Surrogate-model predictions

I4/m Ti5Te4(100) on P4/mbm Hf3Si2(110) | ML-r2SCAN+rVV10 | work of separation: 2.7 J/m²
Fm-3m Pt(111) on P4/mbm Mo3B2(100) | ML-r2SCAN+rVV10 | work of separation: 5 J/m²
ZrPtGe(100) [Pnma] on an Ir3Si4(100) [Pnma] substrate | ML-r2SCAN+rVV10 | work of separation: 4.2 J/m²
I4/mcm Hf2Ge(101) on Pnma NiGe(011) | ML-r2SCAN+rVV10 | work of separation: 2.8 J/m²
Cu(110) [Fm-3m] on a TiAl3(112) [I4/mmm] substrate | ML-r2SCAN+rVV10 | work of separation: 3.3 J/m²
LaAlO3(10−10)/Y(0001) interface | ML-r2SCAN+rVV10 (remark: this method failed a lab check: a work of adhesion's change between two substrates) | work of separation: 1.9 J/m²
ZrH2(101) [I4/mmm] on a Sr2ZnN2(001) [I4/mmm] substrate | ML-r2SCAN+rVV10 (remark: this method failed a lab check: work of separation) | work of separation: 1.1 J/m²
YF3(010) [Pnma] on a Ga2Se3(010) [Cc] substrate | ML-r2SCAN+rVV10 | work of separation: 0.3 J/m²
Ru(0001) [P6_3/mmc] on a Tc(0001) [P6_3/mmc] substrate | ML-r2SCAN+rVV10 | work of separation: 6.2 J/m²
Sr3SnO(100) [Pm-3m] on a SrTl(100) [Pm-3m] substrate | ML-r2SCAN+rVV10 | work of separation: 1.2 J/m²
HoTe(100) [Fm-3m] on a Fe3O4(100) [Fd-3m] substrate | ML-r2SCAN+rVV10 | work of separation: 2.1 J/m²
WS2(0001) [P6_3/mmc] on a RbSmO2(0001) [R-3m] substrate | ML-r2SCAN+rVV10 | work of separation: 0.3 J/m²
ScGe2(021) [Cmcm] on a PrH2(110) [Fm-3m] substrate | ML-r2SCAN+rVV10 | work of separation: 1.6 J/m²
YB2(10-10) [P6/mmm] on a LaCuOSe(101) [P4/nmm] substrate | ML-r2SCAN+rVV10 (remark: this method failed a lab check: work of separation) | work of separation: 2.3 J/m²
W(111) [Im-3m] on a KrF2(101) [I4/mmm] substrate | ML-r2SCAN+rVV10 (remark: this method failed a lab check: work of separation) | work of separation: 5.4 J/m²
WP2(111) [Cmc2_1] on a CoPt(100) [P4/mmm] substrate | ML-r2SCAN+rVV10 | work of separation: 3.5 J/m²
BaNbO3(110) [Pm-3m] on an Ir(111) [Fm-3m] substrate | ML-r2SCAN+rVV10 | work of separation: 2.2 J/m²
P-6m2 NbN(10-10) on Pm-3m Sc3InN(110) | ML-r2SCAN+rVV10 | work of separation: 2.4 J/m²
Ca3SiO(100) [Pnma] on a MgSe2(110) [Pa-3] substrate | ML-r2SCAN+rVV10 | work of separation: 2.4 J/m²
Fd-3m YPt2(110) on Fm-3m Xe(111) | ML-r2SCAN+rVV10 (remark: this method failed a lab check: work of separation) | work of separation: 0.3 J/m²
R-3m KSmS2(10-14) on Pnma CsPbBr3(010) | ML-r2SCAN+rVV10 | work of separation: 0.6 J/m²
Pm-3m Pd3Sn(110) on Cmce BaB2Se6(001) | ML-r2SCAN+rVV10 (remark: this method failed a lab check: work of separation) | work of separation: 1.3 J/m²
P63/mcm Hf5Si3(0001) on Fm-3m BaF2(111) | ML-r2SCAN+rVV10 (remark: this method failed a lab check: work of separation) | work of separation: 1.6 J/m²
Fm-3m Co2FeAl(110) on P63/mmc Dy(10-10) | ML-r2SCAN+rVV10 | work of separation: 3.1 J/m²
Cu3Au(110) [Pm-3m] on a SiS2(110) [Ibam] substrate | ML-r2SCAN+rVV10 (remark: this method failed a lab check: work of separation) | work of separation: 0.5 J/m²
CaF2(111) [Fm-3m] on a CuInS2(101) [I-42d] substrate | ML-r2SCAN+rVV10 | work of separation: 0.4 J/m²
Pm-3m SrMg(110) on Fm-3m Co2MnGe(110) | ML-r2SCAN+rVV10 | work of separation: 2.5 J/m²
ScB2(11-20) [P6/mmm] on a WO3(001) [P4/nmm] substrate | ML-r2SCAN+rVV10 (remark: this method failed a lab check: work of separation) | work of separation: 2.4 J/m²
Fd-3m LiZn(100) on P4/mmm SrNb4O6(001) | ML-r2SCAN+rVV10 | work of separation: 1.5 J/m²
Sr3SnO(110) [Pm-3m] on a GeTe(110) [Fm-3m] substrate | ML-r2SCAN+rVV10 (remark: this method failed a lab check: work of separation) | work of separation: 1.2 J/m²
NbGa3(001) [I4/mmm] on a BaSe3(001) [P-42_1m] substrate | ML-r2SCAN+rVV10 (remark: this method failed a lab check: work of separation) | work of separation: 1.6 J/m²
FePt(001) [P4/mmm] on a CuAlO2(10-10) [P6_3/mmc] substrate | ML-r2SCAN+rVV10 (remark: this method failed a lab check: work of separation) | work of separation: 1.8 J/m²